Output of a DFT surrogate for possibly hypothetical materials (not simulated directly):

When the (110) face of FrH₅K₂Sr [Immm, #71] is calculated with ML-r2SCAN+rVV10, the surface energy is 0.3 J/m².

We ran ML-r2SCAN+rVV10 on BaBiBrO₂ [Cmcm, #63] and found that its hole mass is 3.0 m_e.

When Na2U2CeO8F2 [I41/amd] is calculated with ML-r2SCAN meta-GGA, the electronic permittivity is 3.9.

When AuHf₄In [P4/mmm, #123] is calculated with ML-r2SCAN meta-GGA, the shear modulus is 56 GPa.